A fitted model's guesses for possibly hypothetical materials (not calculations).

Y₅Ir₄Ge₁₀(110) slab [P4/mbm, No. 127] by ML-DFT-r2SCAN => γ_surf 1.37 J/m2
Y₃Cu(111) slab [Pnma, No. 62] by ML-DFT-r2SCAN => γ_surf 1.17 J/m2
ordered IrSn₀.₅Si₀.₅(001) slab [Pmmn, No. 59] by ML-DFT-r2SCAN => γ_surf 1.40 J/m2
La₃Au₃Zn₈(132) slab [C2/m, No. 12] by ML-DFT-r2SCAN => γ_surf 1.02 J/m2